ML-r²SCAN predicts that hexagonal LaY3(BO3)4 (P-6m2) (T = 300 K) has an isotope-pure lattice thermal conductivity (LTC) of 2.4 W/(m K).
ML-r²SCAN+rVV10 gives (Ta2O5)0.515(HfO2)0.318(SrO)0.167 glass (remark: a learned potential made the glass) a formation energy of -3.2 eV atom⁻¹.
ML-r²SCAN predicts that cubic Sc3CuO (Pm-3m) has a ρ(300 K) of 49 uOhm cm.
ML-r²SCAN gives rhombohedral Zr2SnN (R-3m) an estimated E_gap of 0.0 eV.
ML-r²SCAN with HSE06 band edges gives ZnO(000-1) covered by Sr5Ge3 (remark: this method failed a lab check) an electron barrier height of 0.2 eV.
ML-r²SCAN gives orthorhombic Pt2AuGe(101) surface (Pmm2) an E_surf of 1.1 J m⁻².
ML-r²SCAN predicts that hexagonal MgTa3N4(0001) surface (P6_3/mmc) has an E_surf of 2.4 J m⁻².
ML-r²SCAN gives P in dilute solid solution in hexagonal Au (P6_3/mmc) a solution energy referenced to the solute's elemental chemical potential of 1.3 eV.
ML-r²SCAN predicts that monoclinic AlSiMo2W2N6 (C2/m) has a heat of formation of -0.7 eV atom⁻¹.
ML-r²SCAN+U predicts that orthorhombic ScWO4(131) surface (Cmmm) (from the bulk band edges) has an E_vac − E_VBM of 5.5 eV.
ML-r²SCAN+rVV10 predicts that orthorhombic Cs5YO4F2 (Amm2) has an electron effective mass of 0.9 m₀.
ML-BEEF-vdW, on RPBE's structures predicts that hexagonal PtIr3Zn12(11-22) surface (P-6m2) has a BEEF-vdW carbon adsorption energy E_ads of 3.0 eV.